Rough figures, taken from calculations and perturbed at random

| Crystal | Symmetry | Case | Functional | Remark | Result |
|---|---|---|---|---|---|
| TiO2 | P42/mnm | Al migration by the vacancy mechanism, rutile, on Ti's site, paired with a vacancy of Ti, charge -5 | approximate DFT-r2SCAN | The guest and the vacancy have formal charges of one sign, so they may repel, and be kept together only by the definition | migration barrier (in all three dimensions) 1.84 eV |
| α-quartz SiO2 | #154 | complex formed by N incorporated on the O sublattice and Sn incorporated on the Si sublattice | approximate DFT-HSE06 | - | transition level above valence band (+1/0) 1.38 eV |
| 4H-SiC | #186 | complex formed by a vacant Si site and interstitial H | approximate DFT-HSE06 | v_Si–H_i can rearrange into a lower defect | transition level above valence band (-2/-3) 2.33 eV |
| HfZrO4 | Pc | C on O's site next to Y on Zr's site, an ordered alloy | approximate DFT-HSE06 | - | binding energy (positive if they attract) (between neutral defects) 2.69 eV |
| diamond cubic Si | #227 | complex formed by a substitutional Ge impurity and interstitial C | approximate DFT-HSE06 | - | transition level above valence band (0/-1) 0.52 eV |
| ordered zinc-blende InGaAs2 | - | diffusion of interstitial Mg, doubly positive | approximate DFT-HSE06 | - | migration barrier (within the (0 0 1) plane) 0.3 eV |
| α-GaN | - | complex formed by C incorporated on the Ga sublattice and O incorporated on the N sublattice | approximate DFT-HSE06 | - | binding energy (positive if they attract) (C_Ga(+1) + O_N(+1) + e⁻ → C_Ga–O_N(+1)) 1.28 eV |
| Ni | Fm-3m | F migration by the interstitial mechanism, fcc | approximate DFT-r2SCAN | - | migration barrier (in all three dimensions) 0.95 eV |
| beta-Si3N4 | #176 | complex formed by Hf incorporated on the Si sublattice and Hf incorporated on the Si sublattice | approximate DFT-HSE06 | some electrons of Hf_Si–Hf_Si(-3) may be the host's own; some electrons of Hf_Si(-2) may be the host's own | binding energy (positive if they attract) (Fermi level at the conduction band's bottom) -1.06 eV |
| ZnSe | F-43m | Sn migration by the vacancy mechanism, zinc-blende, on Zn's site, paired with a vacancy of Zn, charge 0 | approximate DFT-HSE06 | - | migration barrier (in all three dimensions) 1.34 eV |
| ferroelectric orthorhombic HfO2 | - | complex formed by Mg incorporated on the Hf sublattice and interstitial H | approximate DFT-HSE06 | - | binding energy (positive if they attract) (Fermi level at mid-gap) 0.9 eV |
| C | Fd-3m | vacancy of C next to interstitial H | approximate DFT-HSE06 | - | binding energy (positive if they attract) (v_C(-1) + H_i(0) → v_C–H_i(-1)) 5.8 eV |
| hexagonal La2O3 | - | diffusion of interstitial In, triply positive | approximate DFT-HSE06 | The lowest form's or the saddle's largest moves, in the smaller cell and then in HSE06, add up to over 0.8 Å, so HSE06's value is less sure | migration barrier (within the (0 0 1) plane) 0.94 eV |
| MgO | Fm-3m | Ti on Mg's site next to a vacancy of O | approximate DFT-HSE06 | - | transition level above valence band (+1/0) 4.89 eV |
| bixbyite Y2O3 | - | diffusion of interstitial Sb, singly negative | approximate DFT-r2SCAN | - | migration barrier (in all three dimensions) 1.56 eV |
| hafnon (HfSiO4) | - | complex formed by F incorporated on the O sublattice and a vacant O site | approximate DFT-HSE06 | - | transition level below conduction band (-1/-2) 0.93 eV |
| wurtzite AlN | - | complex formed by Ca incorporated on the Al sublattice and Zr incorporated on the Al sublattice | approximate DFT-HSE06 | - | binding energy (positive if they attract) (Ca_Al(0) + Zr_Al(+1) → Ca_Al–Zr_Al(+1)) 0.17 eV |
| zinc-blende SiGe | - | complex formed by Sb incorporated on the Si sublattice and interstitial F, long-range-ordered alloy | approximate DFT-HSE06 | Sb_Si–F_i(+2) can rearrange into a lower defect; at or just beyond a band edge in HSE06 | transition level above valence band (+2/0) 0.4 eV |
| Al2O3 | R-3c | Cl migration by the interstitial mechanism, corundum, charge -1 | approximate DFT-r2SCAN | In r2SCAN a form with the displaced host atom further from the guest, or the host further rearranged, lies up to 0.2 eV below the lowest compact form; The r2SCAN search in 270 sites also met a path whose top is at only about 0.8 eV | migration barrier (in all three dimensions) 1.2 eV |
| wurtzite ZnO | #186 | zinc divacancy | approximate DFT-HSE06 | the host may rearrange around v_Zn–v_Zn(-1) | transition level above valence band (-1/-3) 1.27 eV |
| c-In2O3 | - | N incorporated on the O sublattice | approximate DFT-HSE06 | - | transition level above valence band (+3/+2) 1.61 eV |
| cassiterite (SnO2) | - | complex formed by Nb incorporated on the Sn sublattice and a vacant Sn site | approximate DFT-HSE06 | Nb_Sn–v_Sn can rearrange into a lower defect; v_Sn(-4) may not be converged; v_Sn can rearrange into a lower defect | binding energy (positive if they attract) (Fermi level at the conduction band's bottom) 2.78 eV |
| fcc Au | - | diffusion of interstitial O | approximate DFT-r2SCAN | - | migration barrier (in all three dimensions) 0.83 eV |
| monoclinic ZrO2 | #14 | complex formed by Ca incorporated on the Zr sublattice and Ga incorporated on the Zr sublattice | approximate DFT-HSE06 | the host may rearrange around Ca_Zr–Ga_Zr(-1) | transition level above valence band (-1/-3) 1.96 eV |
| beta-Ga2O3 | - | complex formed by Si incorporated on the Ga sublattice and a vacant Ga site | approximate DFT-HSE06 | Si_Ga–v_Ga can rearrange into a lower defect; v_Ga can rearrange into a lower defect | binding energy (positive if they attract) (between neutral defects) 2.97 eV |
| cubic CaF2 | - | complex formed by La incorporated on the Ca sublattice and a vacant F site | approximate DFT-HSE06 | - | binding energy (positive if they attract) (La_Ca(+1) + v_F(0) → La_Ca–v_F(+1)) 0.38 eV |
| α-SnO | #129 | complex formed by In incorporated on the Sn sublattice and In incorporated on the Sn sublattice | approximate DFT-HSE06 | - | binding energy (positive if they attract) (In_Sn(-1) + In_Sn(-1) + 2 h⁺ → In_Sn–In_Sn(0)) 0.71 eV |
| h-BN | - | complex formed by C incorporated on the B sublattice and a N-on-B antisite defect | approximate DFT-HSE06 | some electrons of C_B–N_B(-2) may be the host's own; the host may rearrange around N_B(-1) | binding energy (positive if they attract) (C_B(-1) + N_B(-1) → C_B–N_B(-2)) 1.67 eV |
| InGaZnO4 | P2/m | Li on Zn's site next to N on O's site, an ordered alloy | approximate DFT-HSE06 | the host may rearrange around Li_Zn–N_O(+6); Li_Zn–N_O(+6) may not be converged; N_O(+5) may not be converged | binding energy (positive if they attract) (Li_Zn(+1) + N_O(+5) → Li_Zn–N_O(+6)) 0.88 eV |
| sinoite (Si2N2O) | - | complex formed by C incorporated on the N sublattice and a vacant O site | approximate DFT-HSE06 | - | binding energy (positive if they attract) (Fermi level at the valence band's top) -0.45 eV |
| alpha-BeO | - | complex formed by a vacant Be site and interstitial H | approximate DFT-HSE06 | - | binding energy (positive if they attract) (v_Be(-2) + H_i(-1) → v_Be–H_i(-3)) -0.65 eV |